Machine-learned estimates follow: all values approximate what the named method would give, and none is a calculation or measurement. Some random noise has been added.

The surrogate HSE06 prediction for the attachment energy (one extra neutral interstitial joining a neutral cluster, positive if bound) of an interstitial Cl atom trapped by a dopant-vacancy complex of composition As3V in Ge is about 2.55 eV.
Q: What is the surrogate HSE06 trapping energy (energy released when the neutral cluster binds one more neutral interstitial) for Li at an interstitial site attached to the Al2V cluster in silicon? A: 0.88 eV.
Entry for In on the Si sublattice next to Sn substituting for Si in SiGe, ordered as zinc blende (the real alloy is random): surrogate HSE06 neutral complex binding energy = 0.33 eV.
Evaluating the interstitial trapping energy (energy before capture minus energy after, neutral charge states throughout) for the Hf interstitial attached to a monovacancy with four Si substituted in its first shell in germanium with surrogate HSE06 gives 3.68 eV.
Within surrogate HSE06, the incremental binding energy (separate cluster and interstitial minus the combined complex, all neutral) for Ge containing interstitial Au attached to a vacancy whose nearest neighbours include three S comes to 2.7 eV.
The surrogate HSE06 association energy (energy released on pairing, with all species neutral) for a single Ga atom replacing Si in the first coordination shell of the Nb_i defect in SiGe is 1.03 eV.
Based on surrogate HSE06, the overall cluster binding energy (all species neutral, positive when more stable than the fully separated parts) for the vacancy-centred SiIn3V cluster in Ge is estimated at 3.5 eV.
Note on Pd occupying one Ge site next to Ru at an interstitial site in SiGe, ordered as zinc blende (the real alloy is random) (remark: all defects neutral): defect-pair binding energy with surrogate HSE06 is 2.09 eV.
The surrogate HSE06 binding energy (energy released when two neutral defects form a neutral pair) for SiGe, ordered as zinc blende (the real alloy is random) containing Ba at a site normally held by Si and F on the Si sublattice as nearest neighbours is 3.1 eV.
For the pair stabilization energy (energy saved by combining two neutral defects into a neutral complex) for an interstitial Au atom with an interstitial Ru atom as its nearest neighbour in Ge, the surrogate HSE06 value is 1.1 eV.
Turning to the nearest-neighbour pair of vanadium occupying one Ge site and W occupying one Si site in SiGe, ordered as zinc blende (the real alloy is random), the surrogate HSE06 neutral-state binding energy amounts to 2.08 eV.
The table lists the surrogate HSE06 pairwise binding energy for an extra Au atom between lattice sites and one Zn atom in an interstitial position on neighbouring sites in silicon (remark: all defects neutral) as 1.35 eV.
